compound & symmetry & functional & result \\
\hline
Cs8Zn11GeS16 & P1 & ML-r2SCAN & electronic contribution to the dielectric constant from r2SCAN 4.22 \\
TeS₂ & No. 46 & ML-HSE06 & clamped-ion dielectric permittivity ε(∞) 7.24 \\
Mn₂Fe₃B₆Pt₉O₃₀ & No. 2 & ML-HSE06 & clamped-ion dielectric permittivity ε(∞) 6.40 \\
SrSb₄O₈ & No. 12 & ML-HSE06 & clamped-ion dielectric permittivity ε(∞) 4.06 \\
AgGaO₂ & No. 122 & ML-r2SCANh & clamped-ion dielectric permittivity ε(∞) 4.19 \\
Mn₃MoO₆ & No. 146 & ML-HSE06 & clamped-ion dielectric permittivity ε(∞) 5.78 \\
Mg₅P₈ & No. 12 & ML-r2SCANh & clamped-ion dielectric permittivity ε(∞) 8.7 \\
KRb2Hf3Al3O12 & I-4 & ML-r2SCAN & clamped-ion dielectric permittivity ε(∞) 2.84 \\
Rb₃Sc₃In₂F₁₈ & No. 19 & ML-HSE06 & clamped-ion dielectric permittivity ε(∞) 2.10 \\
Rb₂Be₂Ti₂O₇ & No. 34 & ML-r2SCAN & clamped-ion dielectric permittivity ε(∞) 3.22 \\
K₆Ti₃Fe₆Ru₂O₂₁ & No. 63 & ML-HSE06 & clamped-ion dielectric permittivity ε(∞) 4.47 \\
Cu₂Mg₂O₃ & No. 16 & ML-r2SCAN & clamped-ion dielectric permittivity ε(∞) 5.40 \\